Machine-learning estimates, not calculations

{"compound": "rhombohedral lanthanum aluminate", "space_group": "R-3c, rhombohedral", "system": "complex of Ti substituting for La and a vanadium interstitial", "method": "ML-DFT-HSE06", "binding energy (positive if they attract) (between neutral defects) [eV]": 1.63}
{"compound": "3C-silicon carbide", "system": "(Ag_Si + K_i) complex", "method": "estimated DFT-HSE06", "remark": "shallow levels aren't counted", "transition level above valence band (+1/0) [eV]": 0.34}
{"compound": "β-gallium oxide", "system": "(Se_O + Ti_Ga) complex", "method": "estimated DFT-HSE06", "binding energy (positive if they attract) (Se_O(+4) + Ti_Ga(+1) → Se_O–Ti_Ga(+5)) [eV]": -1.13}
{"compound": "polar orthorhombic hafnium oxide", "space_group": "Pca21, orthorhombic", "system": "(Be_Hf + Si_O) complex", "method": "surrogate DFT-HSE06", "binding energy (positive if they attract) (Fermi level at the conduction band's bottom) [eV]": 0.16}
{"compound": "2H-aluminum nitride", "system": "(Lu_Al + Te_N) complex", "method": "ML-DFT-HSE06", "remark": "shallow levels aren't counted", "transition level above valence band (+2/+1) [eV]": 0.89}
{"compound": "α-alumina", "system": "(N_O + Si_O) complex", "method": "surrogate DFT-HSE06", "binding energy (positive if they attract) (between neutral defects) [eV]": 2.21}
{"compound": "rutile titanium dioxide", "space_group": "P42/mnm, tetragonal", "system": "(P_Ti + F_i) complex", "method": "ML-estimated DFT-HSE06", "binding energy (positive if they attract) (P_Ti(-1) + F_i(-1) → P_Ti–F_i(-2)) [eV]": 0.2}
{"compound": "wurtzite GaN", "space_group": "P63mc", "system": "interstitial Be next to interstitial N", "method": "ML-DFT-HSE06", "remark": "shallow levels aren't counted", "transition level above valence band (+3/+2) [eV]": 0.14}
{"compound": "HZO", "space_group": "Pc, monoclinic", "system": "(La_Zr + Se_O) complex, an ordered alloy", "method": "ML-DFT-HSE06", "remark": "shallow levels aren't counted", "transition level above valence band (+1/-1) [eV]": 2.06}
{"compound": "α-quartz SiO2", "space_group": "P3221", "system": "Al on Si's site next to Ba on Si's site", "method": "ML-estimated DFT-HSE06", "remark": "shallow levels aren't counted", "transition level below conduction band (+1/0) [eV]": 6.32}
{"compound": "boron arsenide", "space_group": "F-43m, cubic", "system": "interstitial Ni diffusion, zinc-blende, +1 charge state", "method": "ML-DFT-r2SCAN", "migration barrier [eV]": 1.27}
{"compound": "monoclinic zirconia", "system": "(K_Zr + Ti_Zr) complex", "method": "ML-predicted DFT-HSE06", "binding energy (positive if they attract) (K_Zr(-3) + Ti_Zr(-1) → K_Zr–Ti_Zr(-4)) [eV]": -0.2}
{"compound": "MgO", "space_group": "Fm-3m", "system": "Ag on Mg's site next to Sc on Mg's site", "method": "estimated DFT-HSE06", "binding energy (positive if they attract) (Ag_Mg(+1) + Sc_Mg(+1) → Ag_Mg–Sc_Mg(+2)) [eV]": -0.28}
{"compound": "h-boron nitride", "space_group": "P63/mmc, hexagonal", "system": "(C_B + Ni_B) complex", "method": "surrogate DFT-HSE06", "binding energy (positive if they attract) (C_B(0) + Ni_B(-1) → C_B–Ni_B(-1)) [eV]": 1.43}
{"compound": "beta-Si3N4", "space_group": "P63/m", "system": "Hf on Si's site next to P on N's site", "method": "ML-DFT-HSE06", "binding energy (positive if they attract) (Fermi level at the conduction band's bottom) [eV]": -0.19}
{"compound": "bixbyite scandium oxide", "system": "(C_i + Cl_i) complex", "method": "estimated DFT-HSE06", "remark": "shallow levels aren't counted", "transition level below conduction band (+5/+3) [eV]": 3.87}